Machine-learning estimates, not calculations

Formula  Symmetry  Case  Method  Result
4H-CSi  -  substitutional antimony on the carbon site adjacent to interstitial nitrogen  ML-predicted HSE  Eb (> 0 is attractive) for (Sb_C-N_i) (q = 0) formed from Sb_C (q = +1) + N_i (q = -1) 0.54 eV
o-HfO2  Pca21, #29  interstitial nickel adjacent to an oxygen interstitial  ML-HSE  Eb (> 0 is attractive) for (Ni_i-O_i) (q = -4) formed from Ni_i (q = -2) + O_i (q = -2) 0.28 eV